formula	space group	system	theory	migration barrier [eV]
monoclinic B4H12AuNSe5	Cc, monoclinic	vacancy-mediated gold self-diffusion, ion charge: 1, path: the easiest	ML-HSE06 on a learned potential's paths	0.54
cubic HgCd7S8	F-43m, cubic	vacancy-mediated cadmium self-diffusion, ion charge: 2, path: the easiest	ML-HSE06 on a learned potential's paths	0.99
luzonite Cu3AsS4	-	migration of the copper interstitial, path: the easiest	ML-r²SCAN on a learned potential's paths	0.15
SrZrO3	Pnma	Sr migration by the vacancy mechanism, charge: 2, path: the easiest	ML-HSE06 on a learned potential's paths	3.26
GdF3	Pnma	F migration by the interstitial mechanism, charge: -1, path: the easiest	ML-r²SCAN on a learned potential's paths	0.14
YNiGa2	Cmcm	Ni migration by the interstitial mechanism, path: the easiest	ML-r²SCAN on a learned potential's paths	0.68
hexagonal NbIn2	P63/mmc, hexagonal	vacancy-mediated indium self-diffusion, path: the easiest	ML-r²SCAN on a learned potential's paths	0.50
monoclinic Bi2(CO3)3	Cm, monoclinic	vacancy-mediated carbon self-diffusion, ion charge: 3, path: the easiest	ML-HSE06 on a learned potential's paths	1.56
triclinic CsSbBrF3	P-1, triclinic	migration of the fluorine interstitial, ion charge: -1, path: the easiest	ML-r²SCAN on a learned potential's paths	0.21
cubic Ra2MgNpO6	Fm-3m, cubic	vacancy-mediated radium self-diffusion, ion charge: 3, path: the easiest	ML-HSE06 on a learned potential's paths	3.67
orthorhombic Pt2HfSi	Pnma, orthorhombic	migration of the silicon interstitial, path: the easiest	ML-r²SCAN on a learned potential's paths	0.82
Bi2MgO4	P4/ncc	Mg migration by the vacancy mechanism, charge: 2, path: the easiest	ML-r²SCAN on a learned potential's paths	1.99
tetragonal SbO(PO4)	P4/n, tetragonal	vacancy-mediated antimony self-diffusion, ion charge: 2, path: the easiest	ML-r²SCAN on a learned potential's paths	2.44
spinel Ni2GeO4	-	vacancy-mediated nickel self-diffusion, ion charge: 2, path: the easiest	ML-r²SCAN on a learned potential's paths	0.97
Y7Sn3C2	I4/mmm	C migration by the vacancy mechanism, path: the easiest	ML-r²SCAN on a learned potential's paths	2.85
HgZn7Te8	F-43m	Zn migration by the vacancy mechanism, charge: 2, path: the easiest	ML-r²SCAN+rVV10 on a learned potential's paths	1.30
Mn11W5	Pm-3m	Mn migration by the vacancy mechanism, path: the easiest	ML-r²SCAN on a learned potential's paths	1.03
cubic Sr3Mg3Ti6SnO13	Pm-3m, cubic	migration of the oxygen interstitial, path: the easiest	ML-r²SCAN+rVV10 on a learned potential's paths	0.98
tetragonal Ba3Sc2O6	I4/mmm, tetragonal	migration of the barium interstitial, ion charge: 2, path: the easiest	ML-HSE06 on a learned potential's paths	0.65
monoclinic Ca2CuIn	C2/m, monoclinic	migration of the copper interstitial, path: the easiest	ML-r²SCAN on a learned potential's paths	0.32
tetragonal Si4Te5Se3	I-4, tetragonal	vacancy-mediated selenium self-diffusion, ion charge: -2, path: the easiest	ML-r²SCAN on a learned potential's paths	1.06
rhombohedral CaMnO3	R-3, rhombohedral	vacancy-mediated oxygen self-diffusion, ion charge: -2, path: the easiest	ML-HSE06 on a learned potential's paths	0.87
triclinic ZnWO4	P1, triclinic	vacancy-mediated oxygen self-diffusion, ion charge: -2, path: the easiest	ML-r²SCAN on a learned potential's paths	0.90
monoclinic Ti12O23(O2)	Cm, monoclinic	vacancy-mediated titanium self-diffusion, ion charge: 2, path: the easiest	ML-HSE06 on a learned potential's paths	1.73
triclinic Ra4Si6SnB3As7	P1, triclinic	migration of the radium interstitial, ion charge: 3, path: the easiest	ML-r²SCAN on a learned potential's paths	0.77
B1 MgO	-	vacancy-mediated magnesium self-diffusion, ion charge: 2, path: the easiest	ML-r²SCAN on a learned potential's paths	2.14
orthorhombic Zn2SiSe3	Cmc21, orthorhombic	vacancy-mediated zinc self-diffusion, ion charge: 1, path: the easiest	ML-r²SCAN on a learned potential's paths	0.91
tetragonal Pb2ZrTiO6	I4mm, tetragonal	migration of the lead interstitial, ion charge: 2, path: the easiest	ML-r²SCAN on a learned potential's paths	0.01
hexagonal ZnO	P63mc, hexagonal	vacancy-mediated zinc self-diffusion, ion charge: 2, path: the easiest	ML-r²SCAN on a learned potential's paths	0.95
monoclinic Li5InSe4	P21/m, monoclinic	migration of the selenium interstitial, path: the easiest	ML-HSE06 on a learned potential's paths	0.49
Ca2Sb2O7	Pm	Ca migration by the vacancy mechanism, charge: 2, path: the easiest	ML-HSE06 on a learned potential's paths	2.23
rhombohedral La3EuZr4O14	R-3m, rhombohedral	migration of the lanthanum interstitial, ion charge: 2, path: the easiest	ML-r²SCAN on a learned potential's paths	1.91